These calculated values have been blurred a little, so none is exact

* HfZrO4 in Pc, C on O's site next to W on Hf's site, an ordered alloy: approximate hybrid DFT (HSE06) (remark: the host may rearrange around C_O–W_Hf(+6); C_O–W_Hf(+6) may not be converged; the host may rearrange around C_O(+4)) binding energy E<sub>b</sub> ((C<sub>O</sub>-W<sub>Hf</sub>)[6+] formed from C<sub>O</sub>[4+] + W<sub>Hf</sub>[2+], isolated defects minus complex) 0.14 eV
* monoclinic HfO2 in P21/c, Si on Hf's site next to a vacancy of O: approximate hybrid DFT (HSE06) binding energy E<sub>b</sub> ((Si<sub>Hf</sub>-Va<sub>O</sub>)[1-] formed from Si<sub>Hf</sub>[1-] + Va<sub>O</sub>[0], isolated defects minus complex) 1.48 eV
* indium gallium zinc oxide (InGaZnO<sub>4</sub>) in No. 10, pair made of a vacant indium site and aluminum at the zinc position (Va<sub>In</sub>–Al<sub>Zn</sub>), chemically ordered alloy: approximate hybrid DFT (HSE06) (remark: Al_Zn–v_In can rearrange into a lower defect) binding energy E<sub>b</sub> ((Al<sub>Zn</sub>-Va<sub>In</sub>)[2-] formed from Al<sub>Zn</sub>[1+] + Va<sub>In</sub>[3-], isolated defects minus complex) 0.75 eV
* 4H-SiC, pair made of hydrogen at an interstitial site and beryllium at the silicon position (H<sub>i</sub>–Be<sub>Si</sub>): approximate hybrid DFT (HSE06) binding energy E<sub>b</sub> ((Be<sub>Si</sub>-H<sub>i</sub>)[1-] formed from Be<sub>Si</sub>[2-] + H<sub>i</sub>[1+], isolated defects minus complex) 2.83 eV